Estimated by a model fitted to DFT

Crystal; Case; Theory; Binding energy (positive if they attract) (W_Hf(-6) + Co_i(-1) → W_Hf–Co_i(-7)) [eV]
ferroelectric orthorhombic hafnium oxide; cobalt–tungsten defect pair (Co(i)–W(Hf)); ML-predicted HSE06; 0.52